Formula	Method	Remark	Formation energy [eV/atom]
amorphous WHfGaOx (W:Hf:Ga = 44:36:20)	ML-r2SCAN+rVV10	a learned potential made the glass	-2.65
amorphous Y40Ti37Ta16Sc7 oxide	ML-r2SCAN+rVV10	a learned potential made the glass	-3.55
amorphous Zn44Zr27W17Sn12 oxide	ML-r2SCAN+rVV10	a learned potential made the glass	-2.38
amorphous Ge–Sb–Te–S (11 at.% Ge, 12 at.% Sb, 25 at.% Te and 52 at.% S)	ML-r2SCAN+rVV10	a learned potential made the glass	-0.10